Estimated by a model fitted to DFT

Task: estimate the ML-estimated r2SCAN+rVV10 result for tetragonal Y2BiO2 (103)/orthorhombic ZrSi (111).
Answer: work of separation (WoS) 1.43 J m-2

Task: estimate the ML-estimated r2SCAN+rVV10 result for Pnma SrCaSi(001) on Pnma BiF3(101).
Answer: work of separation (WoS) 2.46 J m-2

Q: What does ML-estimated r2SCAN+rVV10 give for hexagonal NbSe2 (0001)/hexagonal MoSe2 (0001) (remark: this method failed a lab check: work of separation)?
A: The work of separation (WoS) is 0.41 J m-2.

Task: estimate the ML-estimated r2SCAN+rVV10 result for Im-3m W(110) on Pnma GdScO3(001) (remark: this method failed a lab check: work of separation).
Answer: work of separation (WoS) 2.67 J m-2

Q: What does ML-estimated r2SCAN+rVV10 give for TaN (11-20) (P-6m2)/cubic FeNi3 (111)?
A: The work of separation (WoS) is 3.7 J m-2.

Q: What does ML-estimated r2SCAN+rVV10 give for trigonal Ho2O2Se (0001)/monoclinic HfO2 (10-1)?
A: The work of separation (WoS) is 1.8 J m-2.

Q: What does ML-estimated r2SCAN+rVV10 give for rhombohedral CaCO3 (10-11)/monoclinic HfZrO4 (102) [ferroelectric hafnia (210)]?
A: The work of separation (WoS) is 1.34 J m-2.

Task: estimate the ML-estimated r2SCAN+rVV10 result for P42/mnm ZnF2(110) on R-3m CuInO2(01-12).
Answer: work of separation (WoS) 0.71 J m-2

Task: estimate the ML-estimated r2SCAN+rVV10 result for P6/mmm YCu5(10-10) on P63/mmc Ti2AlN(0001).
Answer: work of separation (WoS) 3.65 J m-2

Task: estimate the ML-estimated r2SCAN+rVV10 result for cubic Au (100)/tetragonal AgInTe2 (001) (remark: this method failed a lab check: work of separation).
Answer: work of separation (WoS) 1.54 J m-2

Task: estimate the ML-estimated r2SCAN+rVV10 result for hexagonal Tm (0001)/TiO2 (101) (I4_1/amd) (remark: this method failed a lab check: work of separation).
Answer: work of separation (WoS) 3.07 J m-2

Task: estimate the ML-estimated r2SCAN+rVV10 result for R-3m Cs2O(0001) on Cmc21 ZrGeTe4(010).
Answer: work of separation (WoS) 0.29 J m-2

Q: What does ML-estimated r2SCAN+rVV10 give for hexagonal NbN (10-12)/hexagonal AlTi4N3 (0001)?
A: The work of separation (WoS) is 4.53 J m-2.

Task: estimate the ML-estimated r2SCAN+rVV10 result for orthorhombic ZrSi2 (010)/hexagonal Tb (0001).
Answer: work of separation (WoS) 3.52 J m-2

Q: What does ML-estimated r2SCAN+rVV10 give for rhombohedral LaCuO2 (01-12)/orthorhombic AlGaN2 (010) [wurtzite (10-10)]?
A: The work of separation (WoS) is 1.34 J m-2.

Task: estimate the ML-estimated r2SCAN+rVV10 result for Pnma Cr3C2(001) on Fd-3m ZrMo2(111).
Answer: work of separation (WoS) 5.55 J m-2

Q: What does ML-estimated r2SCAN+rVV10 give for TiAl(101) on TaSi2(0001) (C40 structure) (remark: this method has passed no lab check, and failed one on pairs that react)?
A: The interfacial cleavage energy is 4.32 J m-2.

Task: estimate the ML-estimated r2SCAN+rVV10 result for orthorhombic TaB (010)/tetragonal InGaSb2 (100) [zincblende (110)] (remark: this method failed a lab check: work of separation).
Answer: work of separation (WoS) 3.04 J m-2

Task: estimate the ML-estimated r2SCAN+rVV10 result for Im-3m Na(100) on Fddd TiGe2(111).
Answer: work of separation (WoS) 1.02 J m-2

Task: estimate the ML-estimated r2SCAN+rVV10 result for the Sb (0001)/scheelite-structured CaWO4 (112) interface (remark: this method failed a lab check: a work of adhesion's change between two substrates).
Answer: interfacial cleavage energy 0.33 J m-2

Q: What does ML-estimated r2SCAN+rVV10 give for trigonal Ag2F (10-10)/cubic Cu (100)?
A: The work of separation (WoS) is 2 J m-2.

Task: estimate the ML-estimated r2SCAN+rVV10 result for R-3m NaRhO2(0001) on Fm-3m ZrO2(111).
Answer: work of separation (WoS) 0.77 J m-2

Q: What does ML-estimated r2SCAN+rVV10 give for tetragonal AgTcO4 (101)/tetragonal ZnCN2 (110)?
A: The work of separation (WoS) is 0.79 J m-2.

Q: What does ML-estimated r2SCAN+rVV10 give for cubic AcH2 (110)/orthorhombic Ba2ZnAs2 (110) (remark: this method failed a lab check: work of separation)?
A: The work of separation (WoS) is 0.91 J m-2.

Q: What does ML-estimated r2SCAN+rVV10 give for monoclinic MoO2 (10-1)/orthorhombic GdScO3 (110) (remark: this method failed a lab check: work of separation)?
A: The work of separation (WoS) is 1.45 J m-2.

Q: What does ML-estimated r2SCAN+rVV10 give for cubic Ra (110)/hexagonal Hf (10-10)?
A: The work of separation (WoS) is 1.51 J m-2.

Task: estimate the ML-estimated r2SCAN+rVV10 result for hexagonal Sc5Si3 (0001)/tetragonal CuAl2 (101).
Answer: work of separation (WoS) 2.89 J m-2

Q: What does ML-estimated r2SCAN+rVV10 give for cubic MgPd (110)/tetragonal InGaSb2 (100) [zincblende (110)] (remark: this method failed a lab check: work of separation)?
A: The work of separation (WoS) is 1.46 J m-2.

Q: What does ML-estimated r2SCAN+rVV10 give for hexagonal WB2 (10-12)/hexagonal WC (10-11)?
A: The work of separation (WoS) is 4.89 J m-2.

Q: What does ML-estimated r2SCAN+rVV10 give for tetragonal NbP (103)/trigonal Nd2O3 (0001) (remark: this method failed a lab check: work of separation)?
A: The work of separation (WoS) is 1.27 J m-2.

Task: estimate the ML-estimated r2SCAN+rVV10 result for cubic YMg (100)/orthorhombic ZrSi (111).
Answer: work of separation (WoS) 2.17 J m-2

Task: estimate the ML-estimated r2SCAN+rVV10 result for cubic LaSn3 (110)/hexagonal Hf (0001).
Answer: work of separation (WoS) 2.7 J m-2